Machine-learning estimates, not calculations

Q: What does estimated r2SCAN+rVV10 give for a Cs (100)/ZnSe (100) stack (remark: this method failed a lab check: work of separation)?
A: The work of interfacial separation is 0.87 J/m².

Task: estimate the estimated r2SCAN+rVV10 result for a Hf₅Ge₃ (101̄0)/BaAu₂P₄ (001) stack (remark: this method failed a lab check: work of separation).
Answer: work of interfacial separation 3.45 J/m²

Q: What does estimated r2SCAN+rVV10 give for a ScSi (111)/MgI₂ (0001) stack (remark: this method failed a lab check: work of separation)?
A: The work of interfacial separation is 0.26 J/m².

Q: What does estimated r2SCAN+rVV10 give for a BeS (110)/Li₂S (110) stack?
A: The work of interfacial separation is 0.35 J/m².

Q: What does estimated r2SCAN+rVV10 give for a SrSn (010)/Sb (0001) stack?
A: The work of interfacial separation is 0.67 J/m².

Task: estimate the estimated r2SCAN+rVV10 result for a Re (101̄0)/BaTe₂ (100) stack (remark: this method failed a lab check: work of separation).
Answer: work of interfacial separation 1.98 J/m²

Q: What does estimated r2SCAN+rVV10 give for a film of Os (0001) on YAlO₃ (010) (remark: this method failed a lab check: a work of adhesion's change between two substrates)?
A: The work of separation (WoS) is 2.16 J/m².

Task: estimate the estimated r2SCAN+rVV10 result for an YB₁₂ (110)/BeSe (110) stack (remark: this method failed a lab check: work of separation).
Answer: work of interfacial separation 1.65 J/m²

Task: estimate the estimated r2SCAN+rVV10 result for a monoclinic MoO₂ (010)/PbClF (001) stack (remark: this method failed a lab check: work of separation).
Answer: work of interfacial separation 0.33 J/m²

Task: estimate the estimated r2SCAN+rVV10 result for a LaTe (100)/WP₂ (010) stack.
Answer: work of interfacial separation 1.83 J/m²

Q: What does estimated r2SCAN+rVV10 give for Fd-3m TiW(100) [bcc (100)] on Fm-3m TbAs(100)?
A: The work of interfacial separation is 2.46 J/m².

Task: estimate the estimated r2SCAN+rVV10 result for a Ni₃N (112̄1)/Ag₃Sn (001) stack.
Answer: work of interfacial separation 2.47 J/m²